Rough figures, taken from calculations and perturbed at random.

The acceptor ionization energy (0/-1) for the yttrium-titanium pair (Y_Zr–Ti_Hf) in HfZrO4 (Pc, No. 7, compositionally ordered alloy), according to approximate HSE06, is 0.74 eV.
The approximate r2SCAN prediction for the lowest energy found relative to the nearest-neighbour configuration for defects 4.5 Å apart in charge state -1 of the fluorine-carbon pair (F_O–C_O) in bixbyite In2O3 (Ia-3, No. 206) is about 0.63 eV.
As for Al on Hf's site next to F on O's site in monoclinic HfO2 (P21/c), the lowest energy found relative to the nearest-neighbour configuration for defects 4.52 Å apart in charge state 0 with approximate r2SCAN comes out at about 0.4 eV.
Applied to a BiBrTe/MoS2 heterobilayer, approximate r2SCAN+rVV10 with HSE06 band edges gives the ΔEc (top layer relative to the bottom layer) as about 0.1 eV.
For the cadmium-boron pair (Cd_Ga–B_Ga) in α-GaN, the acceptor ionization energy (0/-1) at the approximate HSE06 level of theory is 0.81 eV.
The table lists the approximate r2SCAN+rVV10 work of separation for P63/mmc AuSn(10-11) on I41/amd TbAsO4(100) (remark: this method failed a lab check: work of separation) as about 0.8 J/m².
Approximate HSE06 puts the pairing energy (positive means attraction) for C_Ge[0] + P_Ge[+1] + e⁻ → (C_Ge–P_Ge)[0] for C on Ge's site next to P on Ge's site in diamond-cubic Ge (Fd-3m) at about 0.0 eV.
